Rough figures, taken from calculations and perturbed at random.

The table lists the approximate r2SCAN energy of vacancy formation for Sn migration by the vacancy mechanism in Ti (P63/mmc, hcp, on Ti's site, paired with a vacancy of Ti) as 2.29 eV.
This section concerns the B–vacancy complex (B_{C}–V_{Si}) in 4H-CSi (remark: B_C–v_Si(-1) can rearrange into a lower defect; B_C–v_Si can rearrange into a lower defect; v_Si can rearrange into a lower defect), whose complex binding energy (B_{C}′ + V_{Si}× -> (B_{C}-V_{Si})′, positive means attraction) in approximate HSE06 is about 1.14 eV.
Result for the As–vacancy complex (As_{Ge}–V_{Ge}) in tetragonal GeO₂ (remark: the host may rearrange around As_Ge–v_Ge(0); As_Ge–v_Ge can rearrange into a lower defect), approximate PBE0 level, transition level ε(2-/0) measured from the VBM: about 2.1 eV.
Approximate r2SCAN puts the diffusion barrier in the (0 1 0) plane (upper limit) for migration of the Ge interstitial in ordered ferroelectric HfO₄Zr (Pc, charge state 0) at about 1.7 eV.
In approximate HSE06, the barrier to migration in the [0 0 1] direction associated with migration of the In interstitial in α-quartz GeO₂ (P3₁21, charge state +1) (remark: The lowest form's or the saddle's largest moves, in the smaller cell and then in HSE06, add up to over 0.8 Å, so HSE06's value is less sure) is 0.68 eV.
With exchange and correlation described by approximate r²SCAN (VASP, relaxed), the energy of segregation from the bulk for P for Si in the film (site 1, with 2 Ge and 2 Si as neighbours) at a contact of amorphous Ti0.50(Si,Ge)0.50 on Si0.5Ge0.5, sample 11 is about -1.2 eV.
Approximate HSE06 predicts the metastable donor ionization energy (0/+) for the F–H complex (F_{O}–Hᵢ) in wurtzite BeO (P6₃mc) to be 6.34 eV.
This section concerns the F–N complex (F_{O}–N_{O}) in θ-Al₂O₃, whose energy of the lowest-lying structure found with net charge 0 and pair distance 3.86 Å, referenced to the closest pair in approximate r2SCAN is about 0.53 eV.
In the approximate r²SCAN with HSE06 band edges description of lanthanum/AlGaAs₂(001) (remark: this method failed a lab check: a barrier's change between two contacts on one III–V crystal; this method failed a lab check: a barrier's change between two nitrides or other such compounds on Si or Ge), the barrier height Φ_Bn is 0.17 eV.
[approximate HSE06 (VASP, unrelaxed, k points: 2)] The Φ_Bn shift for Ga for Ge in plane 5 (site 3, with 1 Ge and 3 Si as neighbours) at a contact of amorphous Ti0.50(Si,Ge)0.50 on Si0.5Ge0.5, sample 4 is 0.88 eV.
The predicted energy of the highest saddle point for an impurity jump for N-vacancy-assisted migration of N-site S in WC-type NTa (P6̄m2), using approximate r2SCAN, is about 4.47 eV.
The value we adopt for the approximate HSE06 with spin–orbit coupling conduction-band offset (In₀.₂₅Ga₀.₇₅As minus In₀.₃₁₂₅Al₀.₃₁₂₅Ga₀.₃₇₅As) of the interface of In₀.₃₁₂₅Al₀.₃₁₂₅Ga₀.₃₇₅As with InGaAs (In fraction 0.25), coherently strained to (001)-oriented In₀.₆₂₅Ga₀.₃₇₅P is about -0.23 eV.
For the complex binding energy (neutral pair from neutral constituents, positive means attraction) of the Be–Sn complex (Be_{Ga}–Sn_{Ga}) in zinc blende AsGa (F4̄3m), approximate HSE06 yields about 1.0 eV.
In approximate r²SCAN with HSE06 band edges, the barrier height Φ_Bn associated with YAu/O-terminated diamond(100) (remark: this method failed its lab check) is 4.5 eV.
The approximate r²SCAN+rVV10 with HSE06 band edges data give the conduction-band offset (HgI₂ minus Sb₂Te₂Se) for HgI2 on Sb2Te2Se as 0.89 eV.
When Hf on Al's site next to a vacancy of Al in rhombohedral LaAlO3 (R-3c) (remark: the host may rearrange around Hf_Al–v_Al(+2); the host may rearrange around Hf_Al–v_Al(+1)) is treated with approximate PBE0, the transition level ε(+/2+) measured from the VBM is 1.5 eV.
